Surrogate-model predictions

compound & case & theory & result \\
\hline
bixbyite In2O3 & Si at an O site beside Mn replacing an In atom & ML-predicted HSE06 & stabilization energy of the pair in Mn_In(0) + Si_O(+2) → Mn_In–Si_O(+2) 1.38 eV \\
monoclinic ZrO2 & complex of Sr at a site normally held by Zr and one P atom in place of a host O atom at nearest-neighbour separation & surrogate HSE06 & binding energy with the Fermi level at mid-gap 1.56 eV \\